Q: What does ML-r2SCAN meta-GGA give for GaTlSeS (space group Cc, monoclinic)?
A: The CBM effective mass is 0.45 m0.

Q: What does ML-r2SCAN+rVV10 with HSE06 band edges give for orthorhombic RuB2 (001) on top of rock-salt HoN (100) (remark: this method failed a lab check; 4f levels left out)?
A: The n-type SBH is -0.12 eV.

Task: estimate the ML-r2SCAN+rVV10 result for NiNb9Ge2Te6 (space group P3m1, trigonal).
Answer: E_form -0.45 eV atom⁻¹

Q: What does ML-r2SCAN with hybrid band edges give for an amorphous Nb0.9La0.1O2.4 gate dielectric on 4H-SiC (remark: a learned potential made the glass; this method failed a lab check)?
A: The conduction band offset (CBO, Nb0.9La0.1O2.4 minus 4H-SiC) is -0.16 eV.

Task: estimate the ML-r2SCAN meta-GGA result for the (010) surface plane of In2SrGeO6 (space group Iba2, orthorhombic).
Answer: IP 6.51 eV

Q: What does ML-r2SCAN+rVV10 give for GeSiTe glass (atomic ratio Ge:Si:Te = 32:19:49) (remark: a learned potential made the glass)?
A: The ρ is 4.90 g cm⁻³.

Q: What does ML-r2SCAN+rVV10 with HSE06 band edges give for hexagonal Ti (10-11) on top of trigonal Te (10-10) (remark: this method failed a lab check)?
A: The n-type SBH is 0.35 eV.

Task: estimate the ML-HSE06 hybrid DFT result for Ag-site Sr in AgBaPoF (space group P4/nmm, tetragonal) (remark: further charges may be stable).
Answer: transition level ε(0/-1) measured from the VBM 1.74 eV

Q: What does ML-HSE06 hybrid DFT give for bismuth cadmium nickel oxide (Bi16CdNi7O48) (space group C2/m, monoclinic)?
A: The estimated band-gap energy is 0.17 eV.

Q: What does ML-r2SCAN meta-GGA give for dilute-limit Hf incorporation in Ir (space group Fm-3m, cubic)?
A: The impurity solution energy relative to its pure element is -2.50 eV.

Task: estimate the ML-r2SCAN+D3 result for GaTeSe glass (atomic ratio Ga:Te:Se = 29:22:49) (remark: a learned potential made the glass).
Answer: estimated E_g (without band tails) 1.32 eV

Task: estimate the ML-r2SCAN meta-GGA result for the (112) surface of TaMnZn2 (space group P4/mmm).
Answer: E_vac − E_F 4.27 eV

Task: estimate the ML-r2SCAN meta-GGA result for Sc6MnCo2Pt7 intermetallic (space group Pmm2, orthorhombic).
Answer: shear modulus G 51 GPa

Q: What does ML-r2SCAN+rVV10 with HSE06 band edges give for I41/amd Sn(100) on P63mc ZnO(0001)A (remark: this method failed a lab check)?
A: The n-type SBH is 0.02 eV.

Q: What does ML-r2SCAN+rVV10 give for barium yttrium selenide (Ba3YSe4) (space group Cmmm, orthorhombic)?
A: The shear modulus G is 29.1 GPa.

Q: What does ML-r2SCAN and r2SCAN+rVV10 give for NaOH·H2O (space group C2/m, monoclinic)?
A: The high-frequency dielectric constant is 2.17.

Task: estimate the ML-r2SCAN+rVV10 result for hexagonal BeO (0001)A grown on perovskite Ti3AlC (100) (remark: this method failed a lab check).
Answer: W_sep 2.66 J/m²

Task: estimate the ML-r2SCAN with HSE06 band edges result for B-site Be in CsSi3BP4 (space group P21/m, monoclinic) (in the growth that favours it most) (remark: further charges may be stable).
Answer: formation energy (E_F = E_g/2) 0.66 eV

Task: estimate the ML-r2SCAN meta-GGA result for strontium magnesium fluoride (SrMg2F6) (space group P-31m, trigonal).
Answer: bulk modulus B_0 75 GPa

Q: What does ML-r2SCAN meta-GGA give for Ga7In8Pr2Ba4Se2 (space group P-6m2, hexagonal)?
A: The Drude plasma frequency is 2.56 eV.

Q: What does ML-r2SCAN with HSE06 band edges give for P-site As in CaP2S6 (space group C2/c, monoclinic) (in the growth that favours it most) (remark: further charges may be stable)?
A: The formation energy (E_F = E_g/2) is 0.33 eV.

Task: estimate the ML-r2SCAN meta-GGA result for the (031) surface of La4Gd2YMo2N8 (space group P-1).
Answer: E_vac − E_F 2.33 eV

Q: What does ML-r2SCAN+rVV10 give for GaBS3 (space group Cmce) (temperature: 300)?
A: The isotope-pure κ_ph at T = 300 K, averaged over directions (BTE, r2SCAN) is 9.3 W/(m·K).

Q: What does ML-r2SCAN meta-GGA give for Sr10La15Zn4Ag6 intermetallic (space group P4/mmm, tetragonal)?
A: The bulk modulus B_0 is 26.5 GPa.

Q: What does ML-r2SCAN meta-GGA give for NaB6S4 (space group P1, triclinic)?
A: The shear modulus G is 20.5 GPa.

Q: What does ML-r2SCAN meta-GGA give for Ti19.2Bi17O63.8 glass (remark: a learned potential made the glass)?
A: The dielectric constant κ (static) is 30.8.

Q: What does ML-r2SCAN+rVV10 give for In2MnTe3Se (space group P1, triclinic)?
A: The m_h is 0.88 m0.

Q: What does ML-r2SCAN meta-GGA give for a single P ↔ H site swap in Cs2HPO3 (space group Pnma, orthorhombic) (charge: 0)?
A: The site-exchange energy for two neighboring atoms is 4.52 eV.

Q: What does ML-HSE06 hybrid DFT give for the (010) surface plane of Cu4ScLa3Sr4Se12 (space group Cmcm, orthorhombic) (from the bulk band edges)?
A: The IP is 3.70 eV.

Task: estimate the ML-r2SCAN+rVV10 with HSE06 band edges result for cubic LaMg2 (111) on top of orthorhombic BaH2 (100) (remark: this method failed a lab check).
Answer: n-type SBH 0.98 eV

Q: What does ML-r2SCAN+rVV10 give for orthorhombic Ge2ON2 (110) grown on fcc Pt (111) (remark: this method failed a lab check)?
A: The W_sep is 2.26 J/m².

Task: estimate the ML-r2SCAN+U+rVV10 result for SnMn3NaK3Br12 (space group P21/m, monoclinic) (at 300 K).
Answer: phonon thermal conductivity of the isotopically pure crystal 0.38 W/(m·K)